ML-r2SCAN predicts that HfZrH6F14 (P4/mbm) has a hole mass (along c) of 8.4 m_e.

ML-r2SCAN predicts that Fr2CsAgGe2O6 (C2) has a hole mass (along c) of 5.3 m_e.